Estimated by a model fitted to DFT

At the ML-predicted hybrid DFT (HSE06) level, a manganese–potassium defect pair (Mn$_{\mathrm{Al}}$–K$_{\mathrm{i}}$) in AlN shows a binding energy E$_b$ (positive = bound) for Mn$_{\mathrm{Al}}$[-] + K$_{\mathrm{i}}$[+] → (Mn$_{\mathrm{Al}}$–K$_{\mathrm{i}}$)[0] of 0.9 eV.
According to estimated hybrid DFT (HSE06), an aluminum–fluorine defect pair (AlSi–FC) in 4H-SiC (P6$_3$mc) has a binding energy E$_b$ (positive = bound) for Al$_{\mathrm{Si}}$[-] + F$_{\mathrm{C}}$[3+] → (Al$_{\mathrm{Si}}$–F$_{\mathrm{C}}$)[2+] of 2.29 eV.
At the ML-hybrid DFT (HSE06) level, a barium–strontium defect pair (BaHf–SrHf) in monoclinic HfO$_2$ (P2$_1$/c) shows a binding energy E$_b$ (positive = bound) for Ba$_{\mathrm{Hf}}$[0] + Sr$_{\mathrm{Hf}}$[2-] → (Ba$_{\mathrm{Hf}}$–Sr$_{\mathrm{Hf}}$)[2-] of 1.03 eV.
At the ML-predicted hybrid DFT (HSE06) level, Te on As's site next to interstitial Ni in zinc-blende GaAs (F-43m) shows a binding energy E$_b$ (positive = bound) for Te$_{\mathrm{As}}$[+] + Ni$_{\mathrm{i}}$[0] → (Te$_{\mathrm{As}}$–Ni$_{\mathrm{i}}$)[+] of 0.05 eV.
According to ML-predicted hybrid DFT (HSE06), Nb on Hf's site next to interstitial N in HfSiO4 (I41/amd) has a binding energy E$_b$ (positive = bound) for Nb$_{\mathrm{Hf}}$[+] + N$_{\mathrm{i}}$[2+] → (Nb$_{\mathrm{Hf}}$–N$_{\mathrm{i}}$)[3+] of -0.71 eV.
According to ML-estimated hybrid DFT (HSE06), a fluorine substitutional on nitrogen next to vanadium at an interstitial site in GaN has a binding energy E$_b$ (positive = bound) for E$_F$ at the VBM of -2.38 eV.
At the ML-estimated hybrid DFT (HSE06) level, a germanium–hafnium defect pair (GeAl–HfAl) in rhombohedral LaAlO$_3$ shows a binding energy E$_b$ (positive = bound) for Ge$_{\mathrm{Al}}$[0] + Hf$_{\mathrm{Al}}$[+] → (Ge$_{\mathrm{Al}}$–Hf$_{\mathrm{Al}}$)[+] of 0.11 eV.
According to surrogate hybrid DFT (HSE06), a boron–hafnium defect pair (BAl–HfAl) in alpha-Al$_2$O$_3$ has a binding energy E$_b$ (positive = bound) for B$_{\mathrm{Al}}$[2-] + Hf$_{\mathrm{Al}}$[-] → (B$_{\mathrm{Al}}$–Hf$_{\mathrm{Al}}$)[3-] of 2 eV.
According to ML-predicted hybrid DFT (HSE06), an aluminum–beryllium defect pair (AlIn–BeIn) in InGaZnO$_4$ (P2/m) (ordered alloy) has a binding energy E$_b$ (positive = bound) for neutral pair from neutral constituents of 0.12 eV.
At the ML-predicted hybrid DFT (HSE06) level, N on O's site next to interstitial Be in alpha-quartz SiO2 (P3221) shows a binding energy E$_b$ (positive = bound) for N$_{\mathrm{O}}$[-] + Be$_{\mathrm{i}}$[0] → (N$_{\mathrm{O}}$–Be$_{\mathrm{i}}$)[-] of 0.55 eV.
At the ML-predicted hybrid DFT (HSE06) level, a nitrogen–oxygen defect pair (N$_{\mathrm{i}}$–O$_{\mathrm{i}}$) in Ge shows a binding energy E$_b$ (positive = bound) for neutral pair from neutral constituents of 1.01 eV.
According to surrogate hybrid DFT (HSE06), an aluminum–lanthanum defect pair (AlTi–LaTi) in rutile TiO$_2$ (P4$_2$/mnm) has a binding energy E$_b$ (positive = bound) for neutral pair from neutral constituents of 0.83 eV.
According to ML-hybrid DFT (HSE06), a sodium–zirconium defect pair (NaSr–ZrSr) in tetragonal SrTiO$_3$ (I4/mcm) has a binding energy E$_b$ (positive = bound) for Na$_{\mathrm{Sr}}$[-] + Zr$_{\mathrm{Sr}}$[+] → (Na$_{\mathrm{Sr}}$–Zr$_{\mathrm{Sr}}$)[0] of -0.05 eV.
According to ML-predicted hybrid DFT (HSE06), a Zn-site vacancy adjacent to Zn-site K in wurtzite ZnO has a binding energy E$_b$ (positive = bound) for neutral pair from neutral constituents of 2.29 eV.
According to ML-hybrid DFT (HSE06), a barium–gallium defect pair (BaZr–GaZr) in m-ZrO$_2$ has a binding energy E$_b$ (positive = bound) for Ba$_{\mathrm{Zr}}$[2-] + Ga$_{\mathrm{Zr}}$[-] → (Ba$_{\mathrm{Zr}}$–Ga$_{\mathrm{Zr}}$)[3-] of 0.41 eV.
At the estimated hybrid DFT (HSE06) level, C on Ga's site next to Mg on Ga's site in β-Ga2O3 (C2/m) shows a binding energy E$_b$ (positive = bound) for C$_{\mathrm{Ga}}$[+] + Mg$_{\mathrm{Ga}}$[-] → (C$_{\mathrm{Ga}}$–Mg$_{\mathrm{Ga}}$)[0] of 0.7 eV.
At the surrogate hybrid DFT (HSE06) level, a gallium–tantalum defect pair (GaZr–TaHf) in HfZrO$_4$ (Pc) (ordered alloy) shows a binding energy E$_b$ (positive = bound) for Ga$_{\mathrm{Zr}}$[-] + Ta$_{\mathrm{Hf}}$[4-] → (Ga$_{\mathrm{Zr}}$–Ta$_{\mathrm{Hf}}$)[5-] of -0.25 eV.
According to ML-estimated hybrid DFT (HSE06), Y on La's site next to interstitial Co in hexagonal La2O3 (P-3m1) has a binding energy E$_b$ (positive = bound) for neutral pair from neutral constituents of 0.22 eV.
According to ML-estimated hybrid DFT (HSE06), B on Mo's site next to a vacancy of S in 2H-MoS2 (P63/mmc) has a binding energy E$_b$ (positive = bound) for neutral pair from neutral constituents of 1.46 eV.
At the ML-hybrid DFT (HSE06) level, Ca on B's site next to a vacancy of N in BN (F-43m) shows a binding energy E$_b$ (positive = bound) for Ca$_{\mathrm{B}}$[0] + Va$_{\mathrm{N}}$[2+] → (Ca$_{\mathrm{B}}$–Va$_{\mathrm{N}}$)[2+] of 5.03 eV.
According to ML-predicted hybrid DFT (HSE06), a nitrogen–titanium defect pair (NO–TiIn) in cubic In$_2$O$_3$ has a binding energy E$_b$ (positive = bound) for N$_{\mathrm{O}}$[3+] + Ti$_{\mathrm{In}}$[+] → (N$_{\mathrm{O}}$–Ti$_{\mathrm{In}}$)[4+] of -0.53 eV.
At the estimated hybrid DFT (HSE06) level, a carbon–zinc defect pair (CO–ZnY) in cubic Y$_2$O$_3$ (Ia$\bar{3}$) shows a binding energy E$_b$ (positive = bound) for C$_{\mathrm{O}}$[2-] + Zn$_{\mathrm{Y}}$[-] → (C$_{\mathrm{O}}$–Zn$_{\mathrm{Y}}$)[3-] of 0.14 eV.
According to ML-predicted hybrid DFT (HSE06), nickel at an interstitial site next to vanadium at an interstitial site in Si has a binding energy E$_b$ (positive = bound) for E$_F$ at the VBM of 0.19 eV.
According to ML-hybrid DFT (HSE06), F on C's site next to interstitial Cr in C (Fd-3m) has a binding energy E$_b$ (positive = bound) for F$_{\mathrm{C}}$[+] + Cr$_{\mathrm{i}}$[+] → (F$_{\mathrm{C}}$–Cr$_{\mathrm{i}}$)[2+] of 2.69 eV.